{"formula": "Ag2CuCo2LiF13", "sg": "Pm, no. 6", "xc": "ML-r2SCAN+U", "electron band mass [mₑ]": 3.6}
{"formula": "Fr2S2", "sg": "Immm, no. 71", "xc": "ML-HSE06", "optical permittivity ε_opt": 3.07}